Predictions of a model fitted to DFT for known or invented materials:

1. amorphous Ga26Si15Se51Sb8: ML-r2SCAN+D3 (remark: a learned potential made the glass) form. energy -0.42 eV atom⁻¹
2. amorphous Al₀.₅La₀.₃₃Si₀.₀₉Ta₀.₀₈O₁.₆₂₅: ML-r²SCAN (remark: a learned potential made the glass) form. energy -3.33 eV atom⁻¹
3. amorphous Mg₀.₆₃Ge₀.₂₉Al₀.₀₈OxNy (N/(N+O) = 0.08): ML-r²SCAN (remark: a learned potential made the glass) form. energy -2.47 eV atom⁻¹
4. amorphous As₁₉Ge₂₀Se₆₁: ML-r2SCAN+D3 (remark: a learned potential made the glass) form. energy -0.11 eV atom⁻¹
5. amorphous Si66Ta21Y13 oxide: ML-r²SCAN (remark: a learned potential made the glass) form. energy -3.02 eV atom⁻¹
6. amorphous Si₀.₈₄Ti₀.₁₁Sc₀.₀₅OxNy (N/(N+O) = 0.07): ML-r²SCAN (remark: a learned potential made the glass) form. energy -2.81 eV atom⁻¹
7. amorphous Ta51Si42Sc7 oxide: ML-r²SCAN (remark: a learned potential made the glass) form. energy -2.98 eV atom⁻¹
8. amorphous Al₀.₆₈Mg₀.₂₈Si₀.₀₄O₁.₃₈: ML-r²SCAN (remark: a learned potential made the glass) form. energy -3.04 eV atom⁻¹
9. amorphous Ga₁₁Ge₇Se₈₂: ML-r2SCAN+D3 (remark: a learned potential made the glass) form. energy -0.14 eV atom⁻¹
10. amorphous Al₀.₄₆Si₀.₄₃Y₀.₁₁O₁.₇₁₅: ML-r²SCAN (remark: a learned potential made the glass) form. energy -3.10 eV atom⁻¹
11. amorphous Si₀.₆₇La₀.₃₃OxNy (N/(N+O) = 0.12): ML-r²SCAN (remark: a learned potential made the glass) form. energy -2.96 eV atom⁻¹
12. amorphous Si₀.₄₅Ti₀.₂₆Ta₀.₁₇La₀.₁₂O₂.₀₂₅: ML-r²SCAN (remark: a learned potential made the glass) form. energy -3.05 eV atom⁻¹
13. amorphous Si₀.₉₃Mg₀.₀₇OxNy (N/(N+O) = 0.13): ML-r²SCAN (remark: a learned potential made the glass) form. energy -2.62 eV atom⁻¹
14. amorphous Si₀.₄₃Al₀.₃₄Y₀.₂₃O₁.₇₁₅: ML-r²SCAN (remark: a learned potential made the glass) form. energy -3.20 eV atom⁻¹
15. amorphous Ge14Ga17Te69: ML-r2SCAN+D3 (remark: a learned potential made the glass) form. energy -0.07 eV atom⁻¹
16. amorphous As₄₉Sb₈Se₄₃: ML-r2SCAN+D3 (remark: a learned potential made the glass) form. energy 0.01 eV atom⁻¹
17. amorphous Si₀.₅₁La₀.₄₆Ti₀.₀₃OxNy (N/(N+O) = 0.22): ML-r²SCAN (remark: a learned potential made the glass) form. energy -2.91 eV atom⁻¹
18. amorphous Ge19Sb9Se72: ML-r2SCAN+D3 (remark: a learned potential made the glass) form. energy -0.14 eV atom⁻¹
19. amorphous Ge30Si22O48: ML-r2SCAN+D3 (remark: a learned potential made the glass) form. energy -1.62 eV atom⁻¹
20. amorphous Si86La11Ti3 oxide: ML-r²SCAN (remark: a learned potential made the glass) form. energy -3.02 eV atom⁻¹
21. amorphous As₆₃Ga₇Te₃₀: ML-r2SCAN+D3 (remark: a learned potential made the glass) form. energy 0.06 eV atom⁻¹
22. amorphous Ge₃₁Sb₁₀Se₃₉Si₁₃Te₇: ML-r2SCAN+D3 (remark: a learned potential made the glass) form. energy -0.10 eV atom⁻¹
23. amorphous Sb₁₆Se₈₁Si₃: ML-r2SCAN+D3 (remark: a learned potential made the glass) form. energy -0.04 eV atom⁻¹
24. amorphous Ge₄₃S₁₈Si₂₅Te₁₄: ML-r2SCAN+D3 (remark: a learned potential made the glass) form. energy -0.05 eV atom⁻¹
25. amorphous Si₀.₄₈La₀.₂₅Sr₀.₁₇Ti₀.₁O₁.₇₀₅: ML-r²SCAN (remark: a learned potential made the glass) form. energy -3.26 eV atom⁻¹
26. amorphous As₅₂Ge₁₁S₄Se₃₃: ML-r2SCAN+D3 (remark: a learned potential made the glass) form. energy 0.00 eV atom⁻¹
27. amorphous Mg60Si40 oxynitride with 38% N: ML-r²SCAN (remark: a learned potential made the glass) form. energy -2.18 eV atom⁻¹
28. amorphous Ge11As13Se76: ML-r2SCAN+D3 (remark: a learned potential made the glass) form. energy -0.05 eV atom⁻¹
29. amorphous Sb₂₆Se₇₄: ML-r2SCAN+D3 (remark: a learned potential made the glass) form. energy -0.06 eV atom⁻¹
30. amorphous Y45Si31Al24 oxide: ML-r²SCAN (remark: a learned potential made the glass) form. energy -3.39 eV atom⁻¹
31. amorphous Si₀.₅₄Ta₀.₃Al₀.₁₆O₂.₀₇: ML-r²SCAN (remark: a learned potential made the glass) form. energy -2.95 eV atom⁻¹
32. amorphous As₄₃Ge₃₂Se₁₂Te₁₃: ML-r2SCAN+D3 (remark: a learned potential made the glass) form. energy 0.05 eV atom⁻¹